Output of a DFT surrogate for possibly hypothetical materials:

At the ML-HSE level, the (100) surface plane of C14H9CuNO5 [No. 4] (from the bulk band edges) shows a VBM depth below vacuum of 6.8 eV.
At the ML model of a dielectric-dependent hybrid+SOC level, the PbHfO3/SrSnO3 interface, (001) orientation, at the in-plane lattice constant of BaSnO3 (remark: this method failed a lab check) shows a VBM of PbHfO3 relative to SrSnO3 of 1.3 eV.
At the ML-r²SCAN+rVV10 level, As2OSe2 [No. 129] shows an average linear thermal expansion coefficient at 300 K of 20 ppm/°C.
According to ML-r²SCAN+rVV10, Mg2Ge(111) deposited on SnO2(100) (remark: this method failed a lab check) has a work of separation W_sep of 1.3 J m⁻².
According to ML-r²SCAN, Cu3BaHg9 [C2/m] has a K0 of 49 GPa.
According to ML-r²SCAN+rVV10, Li8Al3In3Ga2Se16 [No. 1] has a κL (avg., isotopically pure, 300 K, r2SCAN-BTE) of 4 W m⁻¹ K⁻¹.
At the ML-RPBE level, the (0001) surface plane of Mn5Cd4 [No. 164] shows a RPBE adsorption energy of H of 0.1 eV.
According to ML-r²SCAN+rVV10, BaCdSi [No. 129] has an estimated Eg of 0.0 eV.
According to ML-GGA-PBEsol, the (11-20) surface plane of HfWC2 [No. 166] has a work function φ of 3.8 eV.
At the ML-r²SCANh level, HgZn2Si3As6 [No. 43] shows a ΔHf of -0.2 eV per atom.
At the ML-r²SCAN+U level, CuMg2V2O8 [P-1] shows an effective mass of a hole (m*h) of 11 m0.
At the ML-r²SCAN+rVV10 with HSE06 band edges level, Cr_Ge in GeSeS [No. 14] (remark: further charges may be stable) shows an acceptor ionization energy (0/1-) of 1.5 eV.